Estimates for ideal, clean interfaces

ML-predicted r2SCAN+rVV10 predicts that Ca(111) on LaGaO3(120) (orthorhombic perovskite structure) (remark: this method failed a lab check: a work of adhesion's change between two substrates) has an ideal work of separation (W_sep) of 2.08 J/m2.
ML-predicted r2SCAN+rVV10 predicts that hexagonal dihafnium sulfide (10-12) grown on cubic ScNi2 (100) has a separation work of 3.91 J/m2.
ML-predicted r2SCAN+rVV10 predicts that P63/mmc Ho(10-11) on P63/mmc Be(0001) has a separation work of 2.88 J/m2.
ML-predicted r2SCAN+rVV10 predicts that I4/mmm Mn3Ga(001) on Im-3m V(100) has a separation work of 3.92 J/m2.
ML-predicted r2SCAN+rVV10 gives I-42d CuInS2(110) on Cc Cu2GeSe3(010) a separation work of 1.21 J/m2.
ML-predicted r2SCAN+rVV10 predicts that cubic copper (100) grown on orthorhombic Sr3SiO (010) (remark: this method failed a lab check: work of separation) has a separation work of 1.25 J/m2.
ML-predicted r2SCAN+rVV10 predicts that Pm-3m MgAg(110) on I41/amd Sn(101) has a separation work of 1.44 J/m2.
ML-predicted r2SCAN+rVV10 gives monoclinic magnesium metagermanate (11-1) grown on tetragonal cesium azide (100) a separation work of 0.77 J/m2.
ML-predicted r2SCAN+rVV10 predicts that P-3m1 NiTe2(0001) on Fm-3m Co2MnAl(111) has a separation work of 2.84 J/m2.
ML-predicted r2SCAN+rVV10 predicts that hexagonal titanium silicon carbide (10-12) grown on tetragonal Ag2BaGeS4 (110) (remark: this method failed a lab check: work of separation) has a separation work of 1.58 J/m2.
ML-predicted r2SCAN+rVV10 predicts that tetragonal platinum manganese (110) grown on hexagonal zinc sulfide (10-10) (remark: this method failed a lab check: work of separation) has a separation work of 1.48 J/m2.
ML-predicted r2SCAN+rVV10 predicts that R-3c LaAlO3(11-20) on F-43m YNiSb(110) has a separation work of 1.27 J/m2.
ML-predicted r2SCAN+rVV10 gives hexagonal Al5C3N (0001) grown on orthorhombic barium magnesium fluoride (010) a separation work of 0.6 J/m2.
ML-predicted r2SCAN+rVV10 predicts that cubic gold (100) grown on hexagonal boron nitride (0001) (remark: this method failed a lab check: work of separation) has a separation work of 0.5 J/m2.
ML-predicted r2SCAN+rVV10 predicts that orthorhombic CsCuO (110) grown on monoclinic indium germanate (110) has a separation work of 0.56 J/m2.
ML-predicted r2SCAN+rVV10 gives tetragonal indium (001) grown on cubic Pd3Sn (111) a separation work of 2.32 J/m2.